Output of a DFT surrogate:

We ran ML-r²SCAN on a neutral O vacancy in Hf2O(AsO4)2 (space group C2/c) (O-rich) and found that its formation energy is 2.4 eV. We ran ML-r²SCAN on the neutral V_Li defect in RbLi3Zn5Ga2S10 (space group C2/c) (Li-rich) and found that its formation energy is 3.6 eV. We ran ML-r2SCAN+rVV10 on a neutral Te vacancy in Ca4Y3ScTe8 (space group R-3m) (Te-rich) and found that its formation energy is 4.3 eV. When a neutral Ba vacancy in Ba3Ta2O8 (space group Cmce) (Ba-rich) is calculated with ML-r²SCAN, the formation energy is 9.9 eV. We ran ML-r²SCAN on the neutral V_Li defect in LiTa12O12 (space group P4/mmm) (Li-rich) and found that its formation energy is 1.5 eV. We ran ML-r²SCAN on a neutral Fe vacancy in RhFe14Al (space group Cmmm) (Fe-rich) and found that its formation energy is 1.7 eV. We ran ML-r2SCAN+rVV10 on a neutral S vacancy in Li2ScUS4 (space group P2/m) (S-rich) and found that its formation energy is 4.7 eV. We ran ML-r2SCAN+rVV10 on a neutral Ga vacancy in ZnGaAlS4 (space group I-4) (Ga-rich) and found that its formation energy is 5.5 eV. We ran ML-r²SCAN on the neutral V_Ti defect in Th5TiP6 (space group I-43m) (Ti-rich) and found that its formation energy is 1.4 eV. When a neutral Sr vacancy in Sr2PbMgS4 (space group I-4) (Sr-rich) is calculated with ML-r2SCAN+rVV10, the formation energy is 6.1 eV. When a neutral O vacancy in Gd2Ni2O5 (space group P4/mmm) (O-rich) is calculated with ML-r2SCAN+U, the formation energy is 3.2 eV. We ran ML-r2SCAN+U on the neutral V_Ca defect in CaB2O6 (space group Immm) (Ca-rich) and found that its formation energy is 10.8 eV. We ran ML-r²SCAN on the neutral V_Ge defect in Sc6Ge3SeS2 (space group C2/m) (Ge-rich) and found that its formation energy is 1.8 eV. When the neutral V_N defect in Hf4NbN5 (space group I4/m) (N-rich) is calculated with ML-r²SCAN, the formation energy is 2.6 eV. We ran ML-r²SCAN on the neutral V_Ni defect in ErNiN2 (space group Amm2) (Ni-rich) and found that its formation energy is 1.2 eV. When the neutral V_O defect in Ti3SnO8 (space group Cmmm) (O-rich) is calculated with ML-r²SCAN, the formation energy is 4.1 eV.